{"formula": "amorphous W56Zr32Ca12 oxide", "xc": "ML-r2SCAN with HSE06's shift", "remark": "a learned potential made the glass; this method failed a lab check", "predicted Tauc gap energy E_T [eV]": 4.28}